Task: estimate the ML-r²SCAN+rVV10 and r²SCAN result for ordered Si$_{0.5}$Sn$_{0.5}$Se$_{2}$ (I4$_{1}$/a).
Answer: hole effective mass including the polaron correction 1.4 mₑ

Q: What does ML-r²SCAN+rVV10 and r²SCAN give for BaYCuSe$_{3}$ (Cmcm)?
A: The hole effective mass including the polaron correction is 0.8 mₑ.

Q: What does ML-r²SCAN+rVV10 and r²SCAN give for Cs$_{2}$SiTe$_{2}$Se (C2/m)?
A: The hole effective mass including the polaron correction is 2.8 mₑ.

Task: estimate the ML-r²SCAN+rVV10 and r²SCAN result for GaGeSiP (Pmn2$_{1}$).
Answer: hole effective mass including the polaron correction 0.27 mₑ